ML-DFT (r2SCAN) gives hafnium iridium antimonide (HfIrSb) (F-43m, cubic) a vibrational Helmholtz free energy at 298 K of -30 meV per atom.